Surrogate-model predictions

Fm-3m SnF3(110) on P21/m HfS3(001); ML-r2SCAN+rVV10; work of separation per unit area: 0.1 J/m²
WC-type ZrTe(11-20) on a cubic MgAg(100) substrate; ML-r2SCAN+rVV10; work of separation per unit area: 1.4 J/m²